compound; space group; system; theory; surface energy [J/m2]
orthorhombic SrRh2Al8; Pbam; (100) surface; ML-r²SCAN+rVV10; 1.45
triclinic SnSO4; P-1; (111) surface; ML-r²SCAN; 0.19
monoclinic Sr2InPtV2O9; C2; (10-1) surface; ML-r²SCAN; 0.89
hexagonal YHgHf2N2; P63/mmc; (10-12) surface; ML-r²SCAN; 1.72
GdTlFe2O6; Pmn21; (110) surface; ML-r²SCAN; 1.11
orthorhombic Ti2Ru3Ge; Cmmm; (221) surface; ML-r²SCAN; 2.55
monoclinic Cs2CePa2Se6; C2/m; (110) surface; ML-r²SCAN; 0.35
orthorhombic GaIn5; Cmmm; (111) surface; ML-r²SCAN+rVV10; 0.50
Na2Pt5P3; C2/c; (111) surface; ML-r²SCAN; 0.90
Ca5PdGa2; I4/mcm; (101) surface; ML-PBEsol; 0.70
rhombohedral W7MoSe16; R3m; (0001) surface; ML-r²SCAN+rVV10; 0.18
triclinic RuCa15Bi8P8; P1; (20-3) surface; ML-r²SCAN; 0.57
Sc6Al7Ga16; Fm-3m; (100) surface; ML-r²SCAN; 0.96
Na3SeS2; P-62m; (10-10) surface; ML-r²SCAN+rVV10; 0.49
orthorhombic Tl2SeO4; Fddd; (111) surface; ML-r²SCAN+rVV10; 0.29
cubic BrAuSb; F-43m; (311) surface; ML-r²SCAN+rVV10; 0.19
cubic MgFeRhPd; F-43m; (210) surface; ML-r²SCAN; 1.79
tetragonal InBN2; I-42d; (001) surface; ML-r²SCAN; 1.69
trigonal Zr6MnSb3Al2O2; P3m1; (11-20) surface; ML-PBEsol; 1.42
tetragonal BaSc2ZnO5; I4/mcm; (112) surface; ML-r²SCAN; 1.15
orthorhombic AgMg2AlS4; Pmn21; (010) surface; ML-r²SCAN; 0.47
tetragonal Ba7Be2Sb2P4; I4/mmm; (112) surface; ML-r²SCAN+rVV10; 0.61
VGa3; Pm-3m; (111) surface; ML-r²SCAN; 0.78
Ca2HfIr2; I4/mmm; (001) surface; ML-r²SCAN; 0.43